# Predictions of a model fitted to DFT (not simulated directly)

PtIr2Ti3 (space group Cmmm) was studied in ML-r²SCAN, where its maximum on-site magnetic moment equals 0.5 μ_B.

CdCaSeS (space group P3m1) (evaluated at temperature T = 300 K) was studied in ML-r2SCAN+rVV10, where its heat-capacity-weighted anharmonic linewidth-to-frequency ratio in percent equals 2.2.

Co10HfY (space group Pmmm) was studied in ML-r²SCAN, where its Young's modulus E equals 166 GPa.

Within ML-r2SCAN+rVV10, the ZnGa2O4(100)/SrWO4(001) interface is found to have a minimum atom–atom distance between film and substrate of 2.0 Å.

Within ML-r²SCAN, Mo3CrTi16N15 (space group Ia-3) is found to have a DOS at EF of 0.35 per eV per atom.

Within ML-r²SCAN, Hg6CuCa (space group P4/mmm) is found to have a bulk modulus of 51 GPa.

Cu7Nb3Mg7O29 (space group Pm) was studied in ML-r²SCAN, where its shear wave velocity equals 3.5 km/s.

Within ML-r2SCAN+U+rVV10 and HSE06, CdBr2 (cadmium bromide) (space group R-3m) is found to have a largest ωLO among the polar modes of 184 cm⁻¹.